# Values estimated by a neural network for materials that may not exist (not simulated directly)

formula  symmetry  system  theory  isotopically pure lattice thermal conductivity [W/(m K)]
CaCoPd2O6  Pmmm  at 300 K  ML-r2SCAN+U  14.1